Neural-network predictions for known or invented materials.

ML-r2SCAN+rVV10 predicts that monolayer BiOBr on Nb2CS2 has a unrelaxed work of separation of 0.25 J/m².
ML-r2SCAN+rVV10 on a learned potential's paths predicts that Ba vacancy hopping in cubic Ba4TeS3 (space group P-43m) (ion charge: 2, path: the easiest) has a migration barrier of 0.86 eV.
ML-r2SCAN+rVV10 gives the (110) cubic LaOs3B surface (space group Pm-3m) a surface energy of 2.32 J/m2.
ML-r2SCAN+rVV10 predicts that amorphous Se46Sb23Ge18Te13 (remark: a learned potential made the glass) has a Young's modulus of 19.5 GPa.